Estimates for ideal, clean interfaces

ML-predicted r²SCAN+rVV10 run on SrHg(100) (Pm-3m)/Cs(100) (Im-3m) interface finished: work of separation (WoS) = 0.66 J m⁻²
ML-predicted r²SCAN+rVV10 run on Nb3Se4(11-20) (P63/m)/Ir2P(111) (Fm-3m) interface finished: work of separation (WoS) = 1.5 J m⁻²
ML-predicted r²SCAN+rVV10 run on MoSi2(101) (I4/mmm)/ScAl3(100) (Pm-3m) interface finished: work of separation (WoS) = 2.85 J m⁻²
ML-predicted r²SCAN+rVV10 run on ZrB2(0001) (P6/mmm)/BaGeO3(001) (P212121) interface (remark: this method failed a lab check: work of separation) finished: work of separation (WoS) = 1.23 J m⁻²
ML-predicted r²SCAN+rVV10 run on LaScO3(001) (Pnma)/LaGaO3(100) (Pnma) interface finished: work of separation (WoS) = 3.09 J m⁻²
ML-predicted r²SCAN+rVV10 run on Pd(100) (Fm-3m)/CuAlTe2(001) (I-42d) interface (remark: this method failed a lab check: work of separation) finished: work of separation (WoS) = 2.62 J m⁻²
ML-predicted r²SCAN+rVV10 run on CdSnP2(100) (I-42d)/AgLaOS(001) (P4/nmm) interface finished: work of separation (WoS) = 0.97 J m⁻²
ML-predicted r²SCAN+rVV10 run on Pm-3m VTc(110) on P63/mmc Ho(0001) finished: work of separation (WoS) = 3.6 J m⁻²